# Machine-learning estimates for real and hypothetical materials

[ML-DFT (r2SCAN)] monoclinic NbTaZnO6 (#8) (remark: without LO-TO splitting): highest phonon wavenumber at q = 0 (without LO–TO splitting) = 891 cm-1
[ML-r2SCANh] orthorhombic ZnCuS2 (#62) (remark: without LO-TO splitting): highest phonon wavenumber at q = 0 (without LO–TO splitting) = 384 cm-1
[ML-r2SCAN+U+rVV10] hexagonal NiCsCl3 (#194) (remark: without LO-TO splitting): highest phonon wavenumber at q = 0 (without LO–TO splitting) = 286 cm-1
[ML-r2SCAN+U] rhombohedral FeCuLa2O6 (#148) (remark: without LO-TO splitting): highest phonon wavenumber at q = 0 (without LO–TO splitting) = 600 cm-1
[ML-r2SCAN+U] rhombohedral MnU3Ca3O12 (#148) (remark: without LO-TO splitting): highest phonon wavenumber at q = 0 (without LO–TO splitting) = 714 cm-1
[ML-DFT (r2SCAN)] MgWO4 (C2/m) (remark: without LO-TO splitting): highest phonon wavenumber at q = 0 (without LO–TO splitting) = 1028 cm-1
[ML-DFT (r2SCAN)] Pt2Gd2O7 (Fd-3m) (remark: without LO-TO splitting): highest phonon wavenumber at q = 0 (without LO–TO splitting) = 670 cm-1
[ML-DFT (r2SCAN)] orthorhombic HfMnMgSe4 (#74) (remark: without LO-TO splitting): highest phonon wavenumber at q = 0 (without LO–TO splitting) = 281 cm-1